| formula | space group | system | functional | remark | result |
|---|---|---|---|---|---|
| monolayer WSSe (Se side down) on Rh(110) | - | - | ML-r2SCAN+rVV10 with HSE06 band edges | this method failed a lab check | ΦBn 1.1 eV |
| (100)-oriented monoclinic Sc4N2S3 surface | No. 15 | from the bulk band edges | ML-r2SCAN+rVV10 | - | ionisation energy 5.6 eV |
| monoclinic In17O21N3 | No. 8 | - | ML-r2SCAN+rVV10 | - | K0 159 GPa |
| (001)-oriented orthorhombic CrNi2 surface | No. 71 | - | ML-DFT-r2SCAN | - | WF 4.8 eV |
| triclinic BiTaO4 | No. 2 | interstitial H (H_i) | an ML model of the study of a defect (r2SCAN, against HSE06's band edges) | further charges may be stable | ΔHf of the defect at EF = E_VBM + Eg/2 in its most favorable growth limit 0.4 eV |
| orthorhombic Nb5Pd | No. 65 | neutral Nb vacancy (V_Nb), Nb-rich | ML-DFT-r2SCAN | - | defect formation enthalpy ΔHf 2.5 eV |
| monoclinic Co8O2(AsO6)(AsO4)2 | No. 12 | - | ML-r2SCAN+U | - | K0 139 GPa |
| amorphous In2O3-doped ZnO (9.3 mol% In2O3) | - | - | ML-r2SCAN+rVV10 | a learned potential made the glass | formation energy relative to the pure elements -1.6 eV atom⁻¹ |
| amorphous Al2O3-Y2O3-Sc2O3 (molar ratio 38:38:24) | - | - | ML-DFT-r2SCAN | a learned potential made the glass | energy of formation (E_form) -3.5 eV atom⁻¹ |
| amorphous Si0.59Al0.23Mg0.09Ta0.09O1.68N0.11 | - | - | ML-DFT-HSE06 | a learned potential made the glass | predicted Eg including tail states 4.7 eV |
| P63/mmc Mg3BN3 (10-12) with a P63/mmc CrSb (10-10) overlayer | - | - | ML-r2SCAN+rVV10 with HSE06 band edges | this method failed a lab check | ΦBn 0.7 eV |
| amorphous TiO2–Ga2O3–WO3–TeO2 (53.6 mol% TiO2, 9.3 mol% Ga2O3, 19.7 mol% WO3, 17.5 mol% TeO2) | - | - | ML-r2SCAN+rVV10 | a learned potential made the glass | mass density ρm 4.9 g/cc |
| GaN/In0.1875Al0.5Ga0.3125N on GaN(0001) | - | - | ML-HSE06 with spin–orbit coupling | this method failed a lab check | valence band offset ΔEv (positive if lower in In0.1875Al0.5Ga0.3125N) 0.1 eV |
| NaCaCuF6 | P312 | - | ML-DFT-HSE06 | - | predicted band gap 4.3 eV |
| monoclinic GdZn7Ni11AlO32 | No. 8 | - | ML-r2SCAN+U | - | predicted band gap 0.9 eV |
| Al3Sc(111) on BaSO4(100) (baryte structure) | - | - | ML-r2SCAN+rVV10 with HSE06 band edges | - | ΦBn 2.6 eV |